Rough figures, taken from calculations and perturbed at random.

Next is a film of trigonal CaI2(0001) on tetragonal InGaP2(100) [zincblende (110)], where approximate r2SCAN+rVV10 with HSE06 band edges puts the conduction band step from InGaP2 to CaI2 at 1.29 eV.
Entry for a film of cubic TiNiSn(100) on tetragonal Ba2ZrO4(001): approximate r2SCAN+rVV10 with HSE06 band edges conduction band step from Ba2ZrO4 to TiNiSn = about -2.34 eV.
Our approximate r2SCAN+rVV10 with HSE06 band edges estimate of the conduction band step from CaPtO3 to Zn2SnO4 for Imma Zn2SnO4(001) [spinel (100)] on Cmcm CaPtO3(011) is about -0.89 eV.
Note that the approximate r2SCAN+rVV10 with HSE06 band edges conduction band step from BP to BeO for a film of hexagonal BeO(11-20) on cubic BP(110) is 3.90 eV.
